Se on Mo's site in MoSeS [P63mc] (in the growth that favours it most) was studied in ML-r²SCAN+rVV10 with HSE06 band edges (remark: further charges may be stable), where its formation energy ΔE$_{f}$ with the Fermi level at the center of the bandgap equals 3.66 eV. Within ML-r²SCAN with HSE06 band edges, a Cl atom occupying an O lattice site (Cl$_\text{O}$) in Ba$_{3}$SrO$_{4}$ [Cmmm, #65] (at the defect's most favorable μ limit) (remark: further charges may be stable) is found to have a formation energy ΔE$_{f}$ with the Fermi level at the center of the bandgap of -0.34 eV. Al on Mg's site in MgAl4O7 [C2/c] (in the growth that favours it most) was studied in ML-r²SCAN with HSE06 band edges (remark: further charges may be stable), where its formation energy ΔE$_{f}$ with the Fermi level at the center of the bandgap equals -0.40 eV. A Te atom occupying a Bi lattice site (Te$_\text{Bi}$) in Bi$_{2}$Se$_{3}$ (bismuth(III) selenide) [Pnma, #62] (at the defect's most favorable μ limit) was studied in ML-r²SCAN+rVV10 with HSE06 band edges (remark: further charges may be stable), where its formation energy ΔE$_{f}$ with the Fermi level at the center of the bandgap equals 0.33 eV. Within ML-r²SCAN+rVV10 with HSE06 band edges, a Cs vacancy defect (Vac$_\text{Cs}$) in CsHoMgTe$_{3}$ [Cmcm, #63] (at the defect's most favorable μ limit) (remark: further charges may be stable) is found to have a formation energy ΔE$_{f}$ with the Fermi level at the center of the bandgap of 0.11 eV. Within ML-r²SCAN with HSE06 band edges, a N atom occupying a F lattice site (N$_\text{F}$) in Cs$_{2}$NaScF$_{6}$ [Fm$\bar{3}$m, #225] (at the defect's most favorable μ limit) (remark: further charges may be stable) is found to have a formation energy ΔE$_{f}$ with the Fermi level at the center of the bandgap of 2.60 eV. A Dy atom occupying a Hg lattice site (Dy$_\text{Hg}$) in SrHgTe$_{2}$ [Pmc2$_{1}$, #26] (at the defect's most favorable μ limit) was studied in ML-r²SCAN+rVV10 with HSE06 band edges (remark: further charges may be stable), where its formation energy ΔE$_{f}$ with the Fermi level at the center of the bandgap equals 0.87 eV. A Nd atom occupying a Ca lattice site (Nd$_\text{Ca}$) in Ca$_{3}$Ti$_{2}$O$_{7}$ [Cmc2$_{1}$, #36] was studied in an ML model of the study of a defect (r²SCAN, against HSE06's band edges) (remark: further charges may be stable), where its mid-gap defect formation energy in the most favourable chemical-potential limit equals -1.96 eV. A Sb vacancy defect (Vac$_\text{Sb}$) in Ga$_{2}$SiSn$_{2}$Hg$_{2}$Sb$_{2}$Se$_{8}$ [P$\bar{1}$, #2] (at the defect's most favorable μ limit) was studied in ML-r²SCAN+rVV10 with HSE06 band edges (remark: further charges may be stable), where its formation energy ΔE$_{f}$ with the Fermi level at the center of the bandgap equals 1.42 eV. An interstitial H atom (H$_\text{i}$) in Sr$_{2}$AuSb [Fm$\bar{3}$m, #225] (at the defect's most favorable μ limit) was studied in ML-r²SCAN+rVV10 with HSE06 band edges (remark: further charges may be stable), where its formation energy ΔE$_{f}$ with the Fermi level at the center of the bandgap equals 1.27 eV. The Fr self-interstitial (Fr$_\text{i}$) in Fr$_{2}$PdF$_{6}$ [Fm$\bar{3}$m, #225] (at the defect's most favorable μ limit) was studied in ML-r²SCAN with HSE06 band edges (remark: further charges may be stable), where its formation energy ΔE$_{f}$ with the Fermi level at the center of the bandgap equals 0.59 eV. A F atom occupying a Te lattice site (F$_\text{Te}$) in RuTe$_{2}$ (ruthenium ditelluride) [Pnnm, #58] (at the defect's most favorable μ limit) was studied in ML-r²SCAN with HSE06 band edges (remark: further charges may be stable), where its formation energy ΔE$_{f}$ with the Fermi level at the center of the bandgap equals 2.21 eV. Within an ML model of the study of a defect (r²SCAN, against HSE06's band edges), an interstitial H atom (H$_\text{i}$) in CdBe$_{2}$Se$_{3}$ [Fdd2, #43] (remark: further charges may be stable) is found to have a mid-gap defect formation energy in the most favourable chemical-potential limit of 2.03 eV. Within ML-r²SCAN with HSE06 band edges, a Li atom occupying a Sr lattice site (Li$_\text{Sr}$) in Sr$_{4}$P$_{6}$N$_{12}$S [I$\bar{4}$3m, #217] (at the defect's most favorable μ limit) (remark: further charges may be stable) is found to have a formation energy ΔE$_{f}$ with the Fermi level at the center of the bandgap of 0.47 eV. A Zn atom occupying a Cu lattice site (Zn$_\text{Cu}$) in CuMg$_{2}$GaSe$_{4}$ [I$\bar{4}$2m, #121] (at the defect's most favorable μ limit) was studied in ML-r²SCAN with HSE06 band edges (remark: further charges may be stable), where its formation energy ΔE$_{f}$ with the Fermi level at the center of the bandgap equals 0.14 eV. A N antisite on the Al site (N$_\text{Al}$) in InAlN$_{2}$ [I$\bar{4}$2d, #122] (at the defect's most favorable μ limit) was studied in ML-r²SCAN with HSE06 band edges (remark: further charges may be stable), where its formation energy ΔE$_{f}$ with the Fermi level at the center of the bandgap equals 6.43 eV. Within an ML model of the study of a defect (r²SCAN, against HSE06's band edges), an interstitial H atom (H$_\text{i}$) in GaAl$_{3}$O$_{6}$ [R3, #146] (remark: further charges may be stable) is found to have a mid-gap defect formation energy in the most favourable chemical-potential limit of 1.66 eV. Within an ML model of the study of a defect (r²SCAN+rVV10, against HSE06's band edges, with one trapped carrier's self-interaction removed), O on As's site in As2Se3 [P21/c] (remark: further charges may be stable) is found to have a mid-gap defect formation energy in the most favourable chemical-potential limit of 1.37 eV. Within ML-r²SCAN+rVV10 with HSE06 band edges, a Te atom occupying a Sb lattice site (Te$_\text{Sb}$) in InSb (indium(III) antimonide) [P6$_{3}$mc, #186] (at the defect's most favorable μ limit) (remark: further charges may be stable) is found to have a formation energy ΔE$_{f}$ with the Fermi level at the center of the bandgap of 0.12 eV. A Zr atom occupying a La lattice site (Zr$_\text{La}$) in LaCuTeS [P2$_{1}$/c, #14] (at the defect's most favorable μ limit) was studied in ML-r²SCAN with HSE06 band edges (remark: further charges may be stable), where its formation energy ΔE$_{f}$ with the Fermi level at the center of the bandgap equals 1.22 eV. Mg on Cu's site in CuHg2InTe4 [I-4] (in the growth that favours it most) was studied in ML-r²SCAN with HSE06 band edges (remark: further charges may be stable), where its formation energy ΔE$_{f}$ with the Fermi level at the center of the bandgap equals 0.09 eV. Within ML-r²SCAN+rVV10 with HSE06 band edges, the Mg self-interstitial (Mg$_\text{i}$) in Mg$_{2}$ZnS$_{3}$ [Imm2, #44] (at the defect's most favorable μ limit) (remark: further charges may be stable) is found to have a formation energy ΔE$_{f}$ with the Fermi level at the center of the bandgap of 1.67 eV. Within ML-r²SCAN+rVV10 with HSE06 band edges, a Si atom occupying a Se lattice site (Si$_\text{Se}$) in Cs$_{2}$CaCe$_{2}$Se$_{6}$ [C2/m, #12] (at the defect's most favorable μ limit) (remark: further charges may be stable) is found to have a formation energy ΔE$_{f}$ with the Fermi level at the center of the bandgap of 3.14 eV. Within ML-r²SCAN with HSE06 band edges, interstitial Na in CaZrSi2O7 [C2] (in the growth that favours it most) (remark: further charges may be stable) is found to have a formation energy ΔE$_{f}$ with the Fermi level at the center of the bandgap of 0.33 eV.